Values estimated by a neural network

[ML-r2SCAN+rVV10] amorphous As25Te62Se13 (remark: a learned potential made the glass): dens. = 5.37 g/cm³
[ML-r2SCAN+rVV10] amorphous Si44Nb33Zr23 oxide (remark: a learned potential made the glass): dens. = 3.59 g/cm³
[ML-DFT (r2SCAN)] amorphous Mg46Ca34Hf20 (remark: a learned potential made the glass): dens. = 3.19 g/cm³
[ML-r2SCAN+rVV10] amorphous P20In11S38Se31 (remark: a learned potential made the glass): dens. = 3.47 g/cm³
[ML-DFT (r2SCAN)] amorphous Mo63Ti20Co17 (remark: a learned potential made the glass): dens. = 8.75 g/cm³
[ML-r2SCAN+rVV10] amorphous Bi26Se39Te35 (remark: a learned potential made the glass): dens. = 6.00 g/cm³
[ML-r2SCAN+rVV10] amorphous Ge20Te52Se28 (remark: a learned potential made the glass): dens. = 5.03 g/cm³
[ML-r2SCAN+rVV10] amorphous 56.6In2O3-20.4Ga2O3-23SnO2 (mol%) (remark: a learned potential made the glass): dens. = 6.54 g/cm³
[ML-r2SCAN+rVV10] amorphous Sb26Ta5Se69 (remark: a learned potential made the glass): dens. = 5.15 g/cm³
[ML-r2SCAN+rVV10] amorphous 63.8Al2O3-26.7Lu2O3-9.5SiO2 (mol%) (remark: a learned potential made the glass): dens. = 5.07 g/cm³
[ML-r2SCAN+rVV10] amorphous As26Se38Te36 (remark: a learned potential made the glass): dens. = 4.98 g/cm³
[ML-r2SCAN+rVV10] amorphous Zr32Ti24Al23Lu21 oxide (remark: a learned potential made the glass): dens. = 5.54 g/cm³
[ML-r2SCAN+rVV10] amorphous 53SiO2-33GeO2-14CaO (mol%) (remark: a learned potential made the glass): dens. = 2.96 g/cm³
[ML-r2SCAN+rVV10] amorphous Ti50Nb25Mg18Y7 oxide (remark: a learned potential made the glass): dens. = 4.22 g/cm³
[ML-r2SCAN+rVV10] amorphous 76TiO2-24PbO (mol%) (remark: a learned potential made the glass): dens. = 5.30 g/cm³
[ML-r2SCAN+rVV10] amorphous 56.4HfO2-20.9Ta2O5-20.9MgO-1.8Al2O3 (mol%) (remark: a learned potential made the glass): dens. = 8.08 g/cm³
[ML-r2SCAN+rVV10] amorphous B0.72Hf0.22Si0.06O1.193N0.298 (remark: a learned potential made the glass): dens. = 3.95 g/cm³
[ML-r2SCAN+rVV10] amorphous 55.4SiO2-31.6ZnO-13B2O3 (mol%) (remark: a learned potential made the glass): dens. = 2.83 g/cm³
[ML-r2SCAN+rVV10] amorphous Zr67Y33 oxynitride with 50% N (remark: a learned potential made the glass): dens. = 5.37 g/cm³
[ML-r2SCAN+rVV10] amorphous 27.4Al2O3-53.5ZnO-19.1WO3 (mol%) (remark: a learned potential made the glass): dens. = 4.92 g/cm³
[ML-r2SCAN+rVV10] amorphous 40Nb2O5-40Ga2O3-20Al2O3 (mol%) (remark: a learned potential made the glass): dens. = 4.45 g/cm³
[ML-r2SCAN+rVV10] amorphous 73.4SiO2-17.1B2O3-9.5Al2O3 (mol%) (remark: a learned potential made the glass): dens. = 2.17 g/cm³
[ML-DFT (r2SCAN)] amorphous Ta82P18 (remark: a learned potential made the glass): dens. = 14.86 g/cm³
[ML-r2SCAN+rVV10] amorphous Sb52Te26Se22 (remark: a learned potential made the glass): dens. = 5.76 g/cm³